# Output of a DFT surrogate for real and hypothetical materials (not first-principles results)

Ba3Sm4O9 (#12), Cl_O center, in the growth that favours it most | ML-r2SCAN with HSE06 band edges (remark: further charges may be stable) | defect formation energy with EF halfway between the VBM and CBM 0.42 eV
SiC (carborundum) (#216), Mg_i center | an ML model of the study of a defect (r2SCAN, against HSE06's band edges) (remark: further charges may be stable) | defect formation energy E_f (EF at midgap, most favorable chemical potentials) 4.59 eV
CuGa2AsS2 (#119), Rb_i center, in the growth that favours it most | ML-r2SCAN with HSE06 band edges (remark: further charges may be stable) | defect formation energy with EF halfway between the VBM and CBM 4.18 eV
BaLaAuSeS2 (#63), H_i center, in the growth that favours it most | ML-r2SCAN+rVV10 with HSE06 band edges (remark: further charges may be stable) | defect formation energy with EF halfway between the VBM and CBM 1.73 eV
CdZn3S4 (#115), Sb_Zn center, in the growth that favours it most | ML-r2SCAN+rVV10 with HSE06 band edges (remark: further charges may be stable) | defect formation energy with EF halfway between the VBM and CBM 1.37 eV
CdSe (cadmium(II) selenide) (#186), N_Se center, in the growth that favours it most | ML-r2SCAN+rVV10 with HSE06 band edges (remark: further charges may be stable) | defect formation energy with EF halfway between the VBM and CBM 2.99 eV
Ge2ZnTe3 (#9), Ni_Zn center | an ML model of the study of a defect (r2SCAN+rVV10, against HSE06's band edges) (remark: further charges may be stable) | defect formation energy E_f (EF at midgap, most favorable chemical potentials) 0.52 eV
CdAs2 (cadmium diarsenide) (#98), Cd_As center | an ML model of the study of a defect (r2SCAN+rVV10, against HSE06's band edges) (remark: further charges may be stable) | defect formation energy E_f (EF at midgap, most favorable chemical potentials) 1.28 eV
ZrSn2O6 (#162), Mg_i center | an ML model of the study of a defect (r2SCAN, against HSE06's band edges, with one trapped carrier's self-interaction removed) (remark: further charges may be stable) | defect formation energy E_f (EF at midgap, most favorable chemical potentials) -0.67 eV
Na2S (sodium monosulfide) (#225), Pr_Na center, in the growth that favours it most | ML-r2SCAN with HSE06 band edges (remark: further charges may be stable) | defect formation energy with EF halfway between the VBM and CBM -0.19 eV
CuScO2 (P63/mmc), interstitial H, in the growth that favours it most | ML-r2SCAN with HSE06 band edges (remark: further charges may be stable) | defect formation energy with EF halfway between the VBM and CBM 1.69 eV
HfS2 (hafnium(IV) sulfide) (#194), Al_Hf center, in the growth that favours it most | ML-r2SCAN+rVV10 with HSE06 band edges (remark: further charges may be stable) | defect formation energy with EF halfway between the VBM and CBM 0.99 eV